Estimates from a network trained on simulations (not first-principles results).

With ML-r2SCAN+rVV10, we obtain for amorphous 41.8Al2O3·50.7ZrO2·7.5Nb2O5 (remark: a learned potential made the glass) a formation energy of -3.33 eV per atom.
With ML-r2SCAN, we obtain for amorphous Ni57Cu14Zr16Ti13 (remark: a learned potential made the glass) a formation energy of -0.25 eV per atom.